# Estimates from a network trained on simulations for known or invented materials (not calculations)

crystal	space group	case	method	remark	result
orthorhombic NaTeO3	#62	-	ML-r2SCAN+U and HSE06	-	below-bandgap Fresnel reflectance 0.111
Cd(N3)2	P21/c	neutral N vacancy, N-rich	ML-r2SCAN+rVV10	-	total moment difference (final − initial) 1.01 μB
tetragonal InGaGeSe4	#82	(110) slab	ML-r2SCAN+rVV10	-	isotropic surface stress f (tensile positive) 0.31 N/m
Na2O(111) (antifluorite type)/Ni(001) interface	-	-	ML-r2SCAN+rVV10	this method failed a lab check	metal–substrate work of adhesion Wa (not exceeding 2σ_metal) 0.66 J/m^2
monoclinic SrZnTeO5	#15	-	ML-DFT (r2SCAN)	-	predicted minimum direct band gap with spin-orbit coupling 2.51 eV
Ac2MgSnO6	P21/c	-	ML-DFT (r2SCAN)	-	C12 104 GPa
hexagonal TlAuBi	#186	-	ML-r2SCAN+rVV10	-	C33 53 GPa
cubic LiNbIrAl	#216	-	ML-DFT (r2SCAN)	-	V/N 14.3 Å3/atom
monoclinic Nb2Tl10Tc2Pd4Au7	#5	-	ML-DFT (r2SCAN)	-	ħω_p (max) 2.62 eV
rhombohedral GdCuAsO	#166	-	ML-DFT (r2SCAN)	-	C13 68 GPa
tetragonal Ni5Sb2As3N5	#123	-	ML-DFT (r2SCAN)	-	abs(P(EF)) 1.5 %
K4Na8CoNi3O10	P42/mnm	-	ML-r2SCAN+rVV10	-	V/N 15.2 Å3/atom
tetragonal BaCu6As2	#123	-	ML-DFT (r2SCAN)	-	optical reflectivity R at 450 nm 40.8 %
monoclinic Lu6Zr4O17	#13	-	ML-DFT (r2SCAN)	-	electron polaron binding energy Ep 286 meV
monoclinic C26H39Cl2N2O4Y	#5	-	ML-hybrid DFT (HSE06)	-	predicted Eg^SOC 4.51 eV
tetragonal TiCrIrGa	#107	-	ML-DFT (r2SCAN)	-	tensile modulus 228 GPa
orthorhombic Ga8Cu4B8Ru5Rh15	#71	-	ML-DFT (r2SCAN)	-	optical reflectivity R at 633 nm 54.6 %
monoclinic La2Rh2Zn3	#12	-	ML-DFT (r2SCAN)	-	absorptance averaged over the solar spectrum in the opaque limit 42.6 %
tetragonal BaCaPo2	#141	-	ML-r2SCAN+rVV10 shifted to the HSE06 gap	-	ordinary refractive index at 589 nm 2.94
monoclinic SrCuInP2	#12	-	ML-r2SCAN+rVV10	-	cohesion energy 3.79 eV atom⁻¹
tetragonal V2BAs3	#115	-	ML-DFT (r2SCAN)	-	color coordinate L* 77.3
triclinic C10H2F4O2Se	#2	-	ML-hybrid DFT (HSE06)	-	predicted smallest valence-to-conduction band separation at the same k-point 3.05 eV
N-terminated Ta2N(0001) (ε-Fe2N type)/Pd(111) interface	-	-	ML-r2SCAN+rVV10	-	vertical distance across the interface 1.71 Å
tetragonal Ca2RhAg3Si4	#115	-	ML-DFT (r2SCAN)	-	interband ε2 at 1 eV 29.1